Estimates only: a machine-learned model predicted what each named method would give, and no value below is a calculation or measurement. Some random noise has been added.

Estimated DFT-HSE06 puts the binding energy E_b (energy cost of separating the pair) for neutral defects for Na at an interstitial site paired with Pd at an interstitial site in diamond cubic silicon at 1.2 eV.
Evaluating the interstitial trapping energy (energy before capture minus energy after, neutral charge states throughout) for a complex of one vacancy and three Be on adjoining lattice sites in germanium after capturing a single aluminum interstitial with estimated DFT-HSE06 gives about 3.31 eV.
The estimated DFT-HSE06 result for the binding energy (positive if they attract) (between neutral defects) of copper at an interstitial site complexed with vanadium at an interstitial site in α-Ge is 1.1 eV.
The table lists the estimated DFT-HSE06 association energy for neutral pair from neutral constituents (isolated defects minus complex) for the Bi–In complex (Bi(Ge)–In(Ge)) in Ge as about 1.4 eV.
This section concerns the silver interstitial attached to the Mg4V complex in diamond cubic Si (Fd-3m) (remark: all defects neutral), whose interstitial-to-cluster binding energy in estimated DFT-HSE06 is about 3.4 eV.
